Machine-learning estimates, not calculations

crystal  method  work of separation [J/m^2]
Ca4Al6O13 (100) on top of ScAuSn (100)  surrogate r²SCAN+rVV10  1.2
InSb (100) on top of CsPbF3 (100)  surrogate r²SCAN+rVV10  0.5
Pt (110) on top of Ta (100)  surrogate r²SCAN+rVV10  6.4
SrAg5 (10-10) on top of ThN (100)  surrogate r²SCAN+rVV10  1.9